Estimates, from a fitted model

# ML-estimated forbidden gap [eV]; ML-estimated bulk modulus B [gigapascals]; ML-estimated ion-clamped dielectric constant; ML-estimated Debye θ [kelvin]; ML-estimated Young's modulus [GPa]
K3Bi2Br9 | 2.63 13.8 3.97 132 17.5
HfO3 | 4.99 160 3.95 427 199
GeH6C2S | 4.96 7.1 2.89 223 11.2
Na9In2W3S12Cl9 | 2.48 22.7 3.77 201 27.1
Cr5AgS8 | 1.14 89 9.5 316 87
Ba0.95Ca0.05Ti0.9Sn0.1O3 | 3.29 127 5.2 428 185
Li3AlPt3N4 | 1.18 142 9.4 386 177
Te0.3Se0.7FeCl4 | 2.39 16.0 3.97 169 19.9
Cu2ZnSn0.25Si0.75S4 (I-4, #82) | 2.44 88 6.2 342 90
CeFSe | 2.07 86 5.1 296 108
Rb2PdBr1.38I2.62 | 1.34 11.2 3.40 113 14.0
CsYS2 | 3.89 46.1 4.57 268 69
RbAlGe2S6 | 3.27 25.2 4.53 253 38.8
Ce3AgO5 | 2.50 114 4.66 332 126
Na2Zn3Sn2Se8 | 2.08 25.4 5.5 182 31.8
K6Ta0.56Nb3.44S25 | 1.95 19.3 5.0 218 28.2
AgAlGe0.75Sn0.25S4 | 2.85 40.5 5.4 263 51
Sc2ZnO4 | 5.06 173 3.79 600 206
Sn0.72Mn0.28O2 | 2.57 212 4.83 563 264
Cs0.4Rb0.6YHgSe3 | 2.43 30.2 5.8 164 42.1
LaY3S5.52Se0.48 | 2.33 74 6.5 299 86
BiH3NCl3 | 3.19 19.4 4.06 194 25.3
Nd5Mn6O4Se7 | 1.22 68 7.2 251 93
B0.83Ga0.17N (P63mc, #186) | 5.76 284 4.38 1199 509
ErCd6S8 (R-3, #148) | 2.26 63 5.9 230 59
Y3Al5Cu4Ge2S18 | 2.38 61 5.9 332 78
GeSb2 (Pbam) | 0.46 31.2 19.2 203 47.7
Ca0.8Mn0.2Se | 2.78 52 5.5 278 70
Ca3Al2P4 | 2.00 61 7.7 414 93
Na2MnSn2Se6 | 1.65 23.8 6.0 169 26.9
Na5Mn2Si4BiSe14 | 1.78 29.1 5.7 191 31.5
Rb3Ag9(PSe4)4 | 1.98 30.6 6.1 157 29.0